{"formula": "Ti3Pt/β-Ga2O3 (-201) metal-semiconductor junction", "xc": "ML-r2SCAN with HSE06 band edges", "remark": "this method failed a lab check", "Φ_Bn [eV]": -0.3}
{"formula": "ZrB12/Ga2AsP (110) metal-semiconductor junction", "xc": "ML-r2SCAN with HSE06 band edges", "remark": "this method failed a lab check", "Φ_Bn [eV]": 0.8}
{"formula": "SnP3 on β-Ga2O3(001)", "xc": "ML-r2SCAN with HSE06 band edges", "remark": "this method failed a lab check", "Φ_Bn [eV]": 0.6}
{"formula": "Ca2In/Si (110) metal-semiconductor junction, with segregated P", "xc": "ML-r2SCAN with HSE06 band edges", "remark": "this method failed a lab check", "Φ_Bn [eV]": 0.5}